Calculated results with some random noise added

Be on Ga's site next to a vacancy of Ga in wurtzite GaN was studied in approximate HSE06 (remark: Be_Ga–v_Ga can rearrange into a lower defect), where its energy of the -1/-2 transition above the valence band top equals 1.51 eV.